ML-r²SCAN+rVV10 with HSE06 band edges gives orthorhombic Y3Ge5(010) on top of cubic BP(110) (remark: this method failed a lab check) a barrier height ΦBp of 0.7 eV.

ML-r²SCAN+rVV10 with HSE06 band edges predicts that P-3m1 Co2AlSi2(0001) on I41/amd GdVO4(110) (remark: this method failed a lab check; 4f levels left out) has a barrier height ΦBp of 4.0 eV.

ML-r²SCAN+rVV10 with HSE06 band edges gives Fm-3m Fe3Si(111) on P63mc AlN(11-20) (remark: this method failed a lab check) a barrier height ΦBp of 3.0 eV.

ML-r²SCAN+rVV10 with HSE06 band edges predicts that orthorhombic VB(010) on top of orthorhombic BaZnF4(010) (remark: this method failed a lab check) has a barrier height ΦBp of 6.6 eV.

ML-r²SCAN+rVV10 with HSE06 band edges predicts that cubic NbN(100) on top of 4H SiC(11-20) (remark: this method failed a lab check) has a barrier height ΦBp of 1.4 eV.

ML-r²SCAN+rVV10 with HSE06 band edges predicts that orthorhombic TaNi3(010) on top of rhombohedral In5Cl9(10-11) (remark: this method failed a lab check) has a barrier height ΦBp of 2.6 eV.

ML-r²SCAN+rVV10 with HSE06 band edges predicts that cubic SrPd2(111) on top of orthorhombic AlInN2(100) [wurtzite (11-20)], lattice match 2 (remark: this method failed a lab check) has a barrier height ΦBp of 1.7 eV.

ML-r²SCAN+rVV10 with HSE06 band edges gives cubic YIr2(100) on top of hexagonal MoTe2(0001) (remark: this method failed a lab check) a barrier height ΦBp of 0.7 eV.

ML-r²SCAN+rVV10 with HSE06 band edges predicts that bcc Cr(110) on top of tetragonal MoS2(001) (remark: this method failed a lab check) has a barrier height ΦBp of 0.9 eV.

ML-r²SCAN+rVV10 with HSE06 band edges predicts that fcc Pt(100) on top of orthorhombic PtO2(100) (remark: this method failed a lab check) has a barrier height ΦBp of 1.1 eV.

ML-r²SCAN+rVV10 with HSE06 band edges gives P63/mmc Re(0001) on Pnma SrCO3(101) (remark: this method failed a lab check) a barrier height ΦBp of 4.0 eV.

ML-r²SCAN+rVV10 with HSE06 band edges predicts that cubic YIr2(111) on top of monoclinic Zn2V2O7(111) (remark: this method failed a lab check) has a barrier height ΦBp of 3.1 eV.

ML-r²SCAN+rVV10 with HSE06 band edges gives trigonal Ta2C(01-11) on top of trirutile MgSb2O6(001) (remark: this method failed a lab check) a barrier height ΦBp of 3.0 eV.

ML-r²SCAN+rVV10 with HSE06 band edges gives trigonal Ti3O(0001) on top of cubic InP(100) (remark: this method failed a lab check) a barrier height ΦBp of 0.8 eV.

ML-r²SCAN+rVV10 with HSE06 band edges gives fcc Cu(111) on top of rhombohedral NiBr2(0001) (remark: this method failed a lab check) a barrier height ΦBp of 2.3 eV.

ML-r²SCAN+rVV10 with HSE06 band edges gives P63/mmc Cd(0001) on I-42d CuGaS2(101) (remark: this method failed a lab check) a barrier height ΦBp of 1.1 eV.

ML-r²SCAN+rVV10 with HSE06 band edges gives monoclinic Ta2Se3(10-1) on top of cubic BaZrO3(100) (remark: this method failed a lab check) a barrier height ΦBp of 2.3 eV.

ML-r²SCAN+rVV10 with HSE06 band edges predicts that L21 Co2MnAl(100) on top of tetragonal Ba2ZrO4(001) (remark: this method failed a lab check) has a barrier height ΦBp of 3.6 eV.

ML-r²SCAN+rVV10 with HSE06 band edges gives tetragonal NbP(001) on top of cubic InP(110) (remark: this method failed a lab check) a barrier height ΦBp of 0.9 eV.

ML-r²SCAN+rVV10 with HSE06 band edges predicts that hexagonal C(0001) on top of tetragonal Ba2CaWO6(112), lattice match 3 (remark: this method failed a lab check) has a barrier height ΦBp of 2.7 eV.

ML-r²SCAN+rVV10 with HSE06 band edges predicts that orthorhombic ZrGe2(010) on top of tetragonal KAlF4(001) (remark: this method failed a lab check) has a barrier height ΦBp of 6.3 eV.

ML-r²SCAN+rVV10 with HSE06 band edges gives cubic YH2(111) on top of triclinic In4Sn3O12(001) (remark: this method failed a lab check) a barrier height ΦBp of 3.4 eV.

ML-r²SCAN+rVV10 with HSE06 band edges predicts that pyrite-type CuS2(110) on top of monoclinic Al2O3(100) (remark: this method failed a lab check) has a barrier height ΦBp of 2.4 eV.

ML-r²SCAN+rVV10 with HSE06 band edges predicts that γ′-Cu3Al(100) on top of hexagonal CdS(0001)B, lattice match 2 (remark: this method failed a lab check) has a barrier height ΦBp of 1.8 eV.

ML-r²SCAN+rVV10 with HSE06 band edges predicts that tetragonal NbP(001) on top of orthorhombic BaPbO3(100) (remark: this method failed a lab check) has a barrier height ΦBp of 1.8 eV.

ML-r²SCAN+rVV10 with HSE06 band edges predicts that δ-Ni2Si(101) on top of cubic CdS(110) (remark: this method failed a lab check) has a barrier height ΦBp of 2.0 eV.

ML-r²SCAN+rVV10 with HSE06 band edges gives δ-Ni2Si(001) on top of tetragonal AlInAs2(100) [zincblende (110)] (remark: this method failed a lab check) a barrier height ΦBp of 0.8 eV.

ML-r²SCAN+rVV10 with HSE06 band edges predicts that antiperovskite Ti3InN(111) on top of cubic CdTe(110) (remark: this method failed a lab check) has a barrier height ΦBp of 1.4 eV.

ML-r²SCAN+rVV10 with HSE06 band edges predicts that Fm-3m Al(110) on C2/m Sb2AsS2(20-1) (remark: this method failed a lab check) has a barrier height ΦBp of 0.3 eV.

ML-r²SCAN+rVV10 with HSE06 band edges predicts that Fm-3m Al(111) on I4/mcm TlInTe2(100) (remark: this method failed a lab check) has a barrier height ΦBp of 0.8 eV.

ML-r²SCAN+rVV10 with HSE06 band edges gives orthorhombic CuTe(001) on top of rhombohedral B(01-12) (remark: this method failed a lab check) a barrier height ΦBp of 0.5 eV.

ML-r²SCAN+rVV10 with HSE06 band edges predicts that Pm-3m YPt3(110) on Fd-3m Ca2Nb2O7(110) (remark: this method failed a lab check) has a barrier height ΦBp of 2.4 eV.